ML estimates for materials that may not exist (not simulated directly)

crystal; symmetry; method; intrinsic resistivity at 300 K [μΩ-cm]
Ti₂Pt₉Ge; No. 123; ML-DFT-PBEsol; 37.2
Y₅RhPd₄; No. 166; ML-DFT-r2SCAN; 15.1
ScZr₃Ru₄; No. 47; ML-DFT-r2SCAN; 4.56
La₁₂UAs₇Se₄; No. 1; ML-DFT-r2SCAN; 79
ErV₂; No. 227; ML-DFT-r2SCAN; 110
Al₃As₂Te; No. 71; ML-DFT-r2SCAN; 19.7
MgCo₆Si₆; No. 26; ML-DFT-r2SCAN; 27.2
Tm₅As₃; No. 139; ML-DFT-r2SCAN; 55
CaGe; No. 63; ML-DFT-r2SCAN; 36.0
YCo₂Mo₂; No. 139; ML-DFT-r2SCAN; 30.6
Sc₃Sb₂Li; No. 194; ML-PBEsol + spin-orbit coupling; 47
La₂MgZr₄Sc₂; No. 12; ML-DFT-r2SCAN; 144